Machine-learning estimates for known or invented materials (not first-principles results):

BeP2 (Pna21), S on P's site by ML-DD-RSH-CAM (remark: further charges may be stable) => (0/+) defect level above the top of the valence band 1.20 eV
tetragonal V6CoPd (#123) by ML-r²SCAN => formation energy from the elements -0.11 eV per atom
tetragonal LiGaSiS4 (#82), Li vacancy by ML-r2SCAN with HSE06 band edges (remark: further charges may be stable) => (−/0) defect level above the top of the valence band 0.96 eV
rhombohedral BiSb3O6(PO4)2 (#166) by ML-r²SCAN => optical dielectric constant calculated with r2SCAN 3.49
monoclinic Ca2Ge3O8 (#12) by ML-r2SCAN+U => modulus of rigidity (G) 63 GPa
hexagonal Sr2Sn2B3Sb3N4(10-10) slab (#186), from the bulk band edges by ML-r²SCAN => IP 3.92 eV
monoclinic Tl2SiP2Pd2O14 (#12) by ML-r²SCAN => bulk modulus B_0 119 GPa
triclinic C8H18N10S2(010) slab (#2) by ML-r2SCAN+rVV10 => specific surface energy 0.16 J m-2
rhombohedral Sc4CrSbSe9 (#160) by ML-HSE06 => estimated band gap 0.67 eV
P42/mnm CoF2(101) on Fm-3m PbTe(100) by ML-r2SCAN+rVV10 with HSE06 band edges => hole barrier from CoF2 into PbTe -2.29 eV
triclinic SrCo2(AsO4)2 (#2) by ML-r2SCAN+U (remark: without LO-TO splitting) => ω_max(Γ) 892 cm-1
orthorhombic LaAsSe (#62), neutral Se vacancy, in the selenium-rich limit by ML-r2SCAN+rVV10 => energy of formation 3.84 eV
tetragonal SnPb2Se4S2 (#87) by ML-HSE06 => estimated band gap 0.72 eV
orthorhombic Sm3InS6 (#36), at 300 kelvin by ML-r2SCAN+rVV10 => lattice thermal conductivity without isotope scattering 3.06 W m-1 K-1
HoAs(100) on top of Tl2BeF4(001) by ML-r2SCAN+rVV10 with HSE06 band edges (remark: this method failed a lab check; 4f levels left out) => electron barrier height 1.33 eV
Li2Se(110)/BaSnO3(100) heterostructure by ML-r2SCAN+rVV10 with HSE06 band edges => hole barrier from Li2Se into BaSnO3 2.07 eV
tetragonal Y2MnNi4P3 (#115) by ML-r²SCAN => bulk modulus B_0 146 GPa
I4/mmm Cs2HgO2(001) on Fd-3m Si(110), fit 2 by ML-r2SCAN+rVV10 (remark: this method failed a lab check) => work of interfacial separation 0.30 J m-2
face-centered cubic Au, isolated Zr impurity by ML-r²SCAN => enthalpy of solution from the pure element -1.84 eV
orthorhombic Ba2V2In2Co3O13 (#43) by ML-r²SCAN => formation energy from the elements -2.20 eV per atom
V (Im-3m), dilute Mo solute by ML-r²SCAN => enthalpy of solution from the pure element -0.25 eV
Sr3Be5ZnAs6 (P31m) by ML-r2SCANh => high-frequency dielectric constant 8.8
orthorhombic Mg2TaN3 (#29), antisite Mg on the Ta sublattice by ML-HSE06 (remark: further charges may be stable) => (−/0) defect level above the top of the valence band 1.46 eV
tetragonal Ta6Si8Mo7 (#139) by ML-r2SCAN+rVV10 => modulus of rigidity (G) 130 GPa